Wherever a method is named below, the value is a machine-learned estimate of what it would give, not a calculation or measurement. Some random noise has been added.

What does ML-estimated r2SCAN give for the segregation energy of P occupying one Si site at the interface of Gd on SiGe(001) (remark: an idealized interface)? -3.8 eV.
Modelling Bi on the O sublattice adjacent to Fe occupying one Ti site in rutile TiO2 (remark: all defects neutral) with ML-estimated HSE06, one finds that the pairwise binding energy is 2.31 eV.
When a single Sc interstitial at the plane of contact between NbRh3 and Si(001) (remark: an idealized interface) is treated with ML-estimated r2SCAN, the interfacial segregation energy is -2.68 eV.
For a system consisting of Si (Fd-3m) with one Ba atom in place of a host Si atom sitting right next to the Y-on-Si substitution, the ML-estimated HSE06 neutral-pair binding energy is 2.5 eV.
The ML-estimated HSE06 data give the neutral-pair binding energy (positive when the pair is more stable than its separate neutral parts) for a single Au atom replacing Si and the Si vacancy in adjacent positions in the α-quartz SiO2 lattice as 2.7 eV.
We consider the VP4 (relaxed from COD 1536132)/SiGe(001) interface with substitutional Mg (remark: an idealized interface), for which the ML-estimated r2SCAN segregation energy (energy change on moving the dopant from inside the semiconductor to its most stable interface site) is -1.58 eV.
For Rh(001) bonded to spinel-type ZnGa2O4(001) with 5.8e14 H atoms per square centimetre in between (remark: not checked against measurements), the work of separation after relaxation expected from ML-estimated r2SCAN is about 0.8 J/m².
The pair binding strength (energy by which the neutral pair lies below its separate neutral constituents) for the 1NN complex of Au occupying one Si site with Br substituting for Si in SiGe, according to ML-estimated HSE06, is about 1.8 eV.
For the Au(111)/X2 oxyorthosilicate-type Y2SiO5(-111) interface after the addition of O at a dose of 7.9e14 cm^-2 (remark: not checked against measurements), the ML-estimated r2SCAN relaxed separation work (lower of the values for leaving the impurity on the film or on the substrate) is about 0.7 J/m2.
For reference, the ML-estimated HSE06 pair dissociation energy (energy needed to split the neutral pair into isolated neutral defects) for the 1NN complex of P substituting for Ge with Zn on the Ge sublattice in SiGe (F-43m) is 1.2 eV.
Method: ML-estimated HSE06; property: pair binding energy (neutral charge states, negative if unbound); structure: Sb substituting for O and the F_i defect side by side in α-Al2O3; value: 1.9 eV.
